Slide 4: PdIr at a glance
ML-estimated bulk modulus B: 271 GPa
The room-temperature ML-estimated band gap for Sn2SbCl is approximately 0.88 eV.
Br3Cs3FeH2O11 / ML-estimated second-order elastic constant C12 / 15 GPa
The ML-estimated volume per atom of Li0.09Na2.91WN3 is usually quoted as 15.4 Å³/atom.
Among its properties, SrPPt has an ML-estimated Debye temperature θ_D of 290 K.
Product: AlCuO
ML-estimated volume per atom: 12.21 Å³
The ML-estimated volume modulus of In0.539V0.15Nb2.85Te4 is 41.3 GPa.
Panel (b): TlCoO2, room-temperature ML-estimated Debye temperature 251 K.
Students should remember that Cs7Lu3Ni2O10 has an ML-estimated band gap of 2.8 eV.
La2.34Ho0.66NbO7 is characterized by a room-temperature ML-estimated Poisson's ratio σ of 0.30.
Ga0.01Pt0.99 features an ML-estimated elastic constant C11 of 363 gigapascals.
Nominal ML-estimated lattice component of the thermal conductivity of CrGe0.25Si0.75Te3: 1.40 W/(m K)